# Neural-network predictions (not calculations)

When monoclinic tantalum pentoxide (100) on chalcopyrite copper indium telluride (110), lattice match 2 is calculated with ML-r²SCAN+rVV10 with HSE06 band edges, the valence band offset (Ta2O5 relative to CuInTe2) is -3.73 eV.
When the (031) surface of Nb15SbB16 (space group C2) is calculated with ML-r2SCAN meta-GGA, the surface energy γ is 2.85 J m-2.
When Na2SeF4 (space group I4/mmm) is calculated with ML-r2SCAN meta-GGA, the electronic part of the relative permittivity at the r²SCAN level is 2.25.
We ran ML-RPBE on the (0001) face of CuCr2PtTe6 (space group No. 162) and found that its RPBE adsorption energy of H is 0.44 eV.
When Zr2V3Ru (space group No. 166) is calculated with ML-r2SCAN meta-GGA, the shear modulus is 55 GPa.
When Si4CS6 (space group No. 216) is calculated with ML-r²SCAN+rVV10, the bulk elastic modulus is 79 GPa.
When La4Ir7Y6 (space group Im-3m) is calculated with ML-revTPSS, the predicted E_g is 0.00 eV.
When Mg13Ir2O16 (space group No. 166) is calculated with ML-r²SCAN+U, the shear modulus is 111 GPa.
When the H_i defect in ZnTiO3 (space group No. 148) is calculated with ML-HSE06 hybrid DFT (remark: further charges may be stable), the ε(0/+1) − E_v is 3.95 eV.
When Ag vacancy in AgMg2InS4 (space group Cmmm) is calculated with ML-HSE06 hybrid DFT (remark: further charges may be stable), the ε(-1/0) − E_v is 0.05 eV.
We ran ML-r2SCAN meta-GGA on ZrZn on top of AlGaN2(0001) and found that its interface energy per unit area is -0.02 J m-2.
We ran ML-r2SCAN meta-GGA on one iridium and one indium atom with their lattice sites swapped in Ir3In5S12 (space group No. 12) (charge: 0) and found that its formation energy of a close antisite pair is 1.33 eV.
We ran ML-r2SCAN meta-GGA on Bi on amorphous ZrO2 (remark: a learned potential made the glass) and found that its ideal work of separation with unrelaxed surfaces is 0.17 J m-2.
We ran ML-r²SCAN+rVV10 on double-layer TaFe2Te3 (remark: this method failed a lab check) and found that its work of separation W_sep is 0.340 J m-2.
We ran ML-HSE06 hybrid DFT on glassy La0.62Si0.3Ti0.08O1.69 (remark: a learned potential made the glass) and found that its predicted band gap including tail states is 5.12 eV.
We ran ML-r2SCAN meta-GGA on amorphous Au44Al34Sr22 oxide (remark: a learned potential made the glass) and found that its E_form is -2.21 eV atom⁻¹.
We ran ML-r²SCAN+rVV10 on the titanium nitride (001)/hafnium carbide (110) interface (remark: this method failed a lab check) and found that its W_sep is 2.92 J m-2.
When Mg2Sc2O5 (space group Pna21) is calculated with ML-DFT (PBEsol), the bulk elastic modulus is 149 GPa.
We ran ML-r2SCAN meta-GGA on ordered Cd0.5Zn0.5Se0.5S0.5 (space group No. 160) and found that its isotopically pure average lattice thermal conductivity at 300 K (r2SCAN, BTE) is 8.7 W m-1 K-1.
When migration of the silver interstitial in Ag2MgSnSe4 (space group No. 140) (path: the easiest) is calculated with ML-r²SCAN+rVV10 on a learned potential's paths, the migration energy ΔE_m is 0.12 eV.
We ran ML-r²SCAN+rVV10 on double-layer HgPSe3 (remark: this method failed a lab check) and found that its work of separation W_sep is 0.272 J m-2.
We ran ML-r²SCAN+rVV10 on glassy Ti0.78Y0.22O1.89 (remark: a learned potential made the glass) and found that its Young modulus is 123 GPa.
We ran ML-r²SCAN with HSE06 band edges on YZn12 on top of germanium(001) (remark: this method failed a lab check) and found that its electron injection barrier is 0.42 eV.
We ran ML-HSE06 + SOC on InxAl1−xAs (x = 0.75)/aluminum antimonide on Al0.5Ga0.5Sb(001) (remark: this method failed a lab check) and found that its valence band offset (In0.75Al0.25As relative to AlSb) is -0.20 eV.